Estimates for ideal, clean interfaces

ML-predicted r2SCAN+rVV10 predicts that Fm-3m Cu(100) on Pnma MoO3(100) (remark: this method failed a lab check: work of separation) has a W_sep of 1.08 J m⁻². ML-predicted r2SCAN+rVV10 gives F-43m yttrium platinum antimonide (100)/Cmcm indium(I) bromide (010) a W_sep of 0.88 J m⁻². ML-predicted r2SCAN+rVV10 predicts that lead (001) on a γ-LiAlO2-structured lithium aluminate (100) substrate (remark: this method failed a lab check: a work of adhesion's change between two substrates) has a W_sep of 0.32 J m⁻². ML-predicted r2SCAN+rVV10 predicts that Aem2 Ta3S2(010) on P-43m Cu3TaS4(110) (remark: this method failed a lab check: work of separation) has a W_sep of 0.7 J m⁻². ML-predicted r2SCAN+rVV10 gives P-62m Pt2Ge (10-10)/C2/c niobium pentoxide (001) (remark: this method failed a lab check: work of separation) a W_sep of 0.74 J m⁻². ML-predicted r2SCAN+rVV10 gives P63/mmc Ti2GaN (10-10)/I4/mmm bismuth oxyselenide (101) (remark: this method failed a lab check: work of separation) a W_sep of 1.06 J m⁻². ML-predicted r2SCAN+rVV10 predicts that Fm-3m TiC(100) on Pm-3m YAg(110) has a W_sep of 2.37 J m⁻². ML-predicted r2SCAN+rVV10 predicts that Pm-3m thorium monotelluride (111)/Pm-3m TaIr3 (111) has a W_sep of 3.79 J m⁻². ML-predicted r2SCAN+rVV10 gives CuAu (101) on a W5Si3-structured pentamolybdenum trisilicide (101) substrate (remark: this method has passed no lab check, and failed one on pairs that react) a W_sep of 3.07 J m⁻². ML-predicted r2SCAN+rVV10 predicts that I-43d bismuth germanate (100)/Pnma strontium carbonate (101) has a W_sep of 0.55 J m⁻². ML-predicted r2SCAN+rVV10 predicts that P21/c Pt5Se4 (001)/I4/mmm NbPd3 (001) has a W_sep of 2.7 J m⁻². ML-predicted r2SCAN+rVV10 gives P4/nmm tin monoxide (001)/I41/a calcium tungstate (001) a W_sep of 0.45 J m⁻². ML-predicted r2SCAN+rVV10 gives P42/mnm MgH2(100) on F-43m BN(110) a W_sep of 1.93 J m⁻². ML-predicted r2SCAN+rVV10 gives Ibam Ti6Ge5(011) on Fm-3m Cu(111) a W_sep of 2.94 J m⁻². ML-predicted r2SCAN+rVV10 gives P42/n Nb3Si (100)/P41212 silica (100) (remark: this method failed a lab check: work of separation) a W_sep of 2.64 J m⁻². ML-predicted r2SCAN+rVV10 predicts that Fd-3m SrPd2 (100)/Fm-3m Co2FeAl (110) has a W_sep of 2.77 J m⁻².